Rough figures, taken from calculations and perturbed at random

Crystal  Symmetry  System  Functional  Remark  Result
tungstenite (WS2)  P63/mmc  rhenium on the tungsten site  approximate HSE06  the donor level of Re_W is probably too deep  ε(+1/0) − E_V 1.2 eV
m-HfO2  -  Zr on the Hf sublattice immediately neighbouring Lu at a site normally held by Hf  approximate HSE06  -  binding energy with the Fermi level at mid-gap 0.11 eV
wurtzite GaN  P63mc  As-on-N substitution with substitutional C on the N site as its nearest neighbour  approximate HSE06  -  ε(0/-1) above the valence band maximum 1.55 eV
4H-SiC  P63mc  1NN complex of a single C vacancy with Ti on the Si sublattice  approximate HSE06  -  binding energy (positive if they attract) (Fermi level at the conduction band's bottom) 3.02 eV
alpha-Al2O3  R-3c  germanium replacing an aluminum atom next to titanium on the aluminum site  approximate HSE06  -  +1/-1 transition level relative to the CBM (downward) 2.36 eV
zinc-blende GaAs  -  Ga at a site normally held by As next to the Si-on-As substitution  approximate HSE06  -  transition level above valence band (0/-1) 1.06 eV
α-quartz SiO2  -  first-neighbour pair formed by Na at an interstitial site and C on the O sublattice  approximate HSE06  -  ε(0/-1) above the valence band maximum 4.46 eV
beta-Ga2O3  -  Si_Ga-Zn_Ga complex  approximate HSE06  -  binding energy, neutral complex from neutral partners 3.67 eV
monoclinic ZrO2  P21/c  1NN complex of C occupying one O site with Si substituting for Zr  approximate HSE06  the host may rearrange around C_O–Si_Zr(+6); C_O–Si_Zr(+6) may not be converged  transition level above valence band (+6/+4) 2.05 eV
Hf0.5Zr0.5O2 in hafnia's polar orthorhombic form, with Hf and Zr in alternate (001) planes  -  La on the Hf sublattice immediately neighbouring Y on the Zr sublattice  approximate HSE06  the host may rearrange around La_Hf–Y_Zr(+2); the host may rearrange around La_Hf(+1); the host may rearrange around Y_Zr(+1)  binding energy of the complex formed via La_Hf(+1) + Y_Zr(+1) → La_Hf–Y_Zr(+2) 1.08 eV
ZrSiO4  I41/amd  F atom occupying an O site next to the Si vacancy  approximate HSE06  F_O–v_Si(+1) can rearrange into a lower defect; the host may rearrange around F_O–v_Si(+1); F_O–v_Si can rearrange into a lower defect  position of the +1/0 level above the VBM 1.77 eV
cubic diamond (C)  -  single As atom replacing C with Al substituting for C as its nearest neighbour  approximate HSE06  at or just beyond a band edge in HSE06  E(0/-2) − E_VBM 5.21 eV